Properties predicted by machine learning for possibly hypothetical materials (not calculations)

[ML-r2SCAN] HfTi5Zn6 (Immm): E_form = -0.22 eV/atom
[ML-r2SCAN+rVV10] La8Sn3Bi3 (C2): E_form = -1.04 eV/atom